Machine-learning estimates, not calculations

Q: What does ML-predicted r2SCAN meta-GGA give for arsenic interstitial migration in WS₂ (#194) (bulk 2H, charge state +3)?
A: The migration barrier is 1.27 eV.

Task: estimate the ML-estimated HSE06 hybrid DFT result for a gallium-for-molybdenum substitution paired with molybdenum on the sulfur site in 2H-MoS₂ (remark: shallow levels aren't counted).
Answer: transition level above valence band (-1/-2) 1.11 eV

Task: estimate the ML-HSE06 hybrid DFT result for a strontium-for-gallium substitution paired with a missing gallium atom in hexagonal GaN (remark: shallow levels aren't counted).
Answer: transition level above valence band (+1/0) 0.93 eV

Task: estimate the ML-HSE06 hybrid DFT result for a boron-for-tungsten substitution paired with a phosphorus-for-selenium substitution in 2H-WSe₂.
Answer: binding energy (positive if they attract) (Fermi level at mid-gap) -0.26 eV